* amorphous Al0.75Hf0.25O1.008N0.412: ML-DFT (r2SCAN) (remark: a learned potential made the glass) ε(0) 12.3
* amorphous Si0.84Ti0.16O0.444N1.037: ML-DFT (r2SCAN) (remark: a learned potential made the glass) ε(0) 9.4